Rough figures, taken from calculations and perturbed at random

BAs (F-43m, cubic), Br_i migration, zinc-blende, q = -1 | approximate r2SCAN | E_m (3D) 1.23 eV